Crystal; Symmetry; Method; Result
B1 Ba2 Cl2 O3 Rb1; R32; ML-HSE06; high-frequency polarizability α_∞ 18 Å³ per formula unit
Ag2 Au2 Cu1; Cmmm; ML-r2SCAN; total magnetic moment per atom 0.00 Bohr magnetons per atom
Cl7 Mo1 Rh1; P-1; ML-r2SCAN+U shifted to the HSE06 gap; long-wavelength refractive index 2.3
Mo3 O12 Y2; R-3c; ML-r2SCAN; bulk modulus 31 GPa
C10H12O14Y2; P-1; ML-r2SCAN+rVV10; bulk modulus 28 GPa
Fe1 Nb1 Ni10 Pt6; P3m1; ML-r2SCAN; real part of the dielectric function at 633 nm -11
Ag1 Bi1 Cl4; I4_1/a; ML-r2SCAN shifted to the HSE06 gap + SOC; estimated E_onset − E_g 0.08 eV
Cu4 Sn5; Cmcm; ML-r2SCAN; maximum local moment m_max 0.19 μB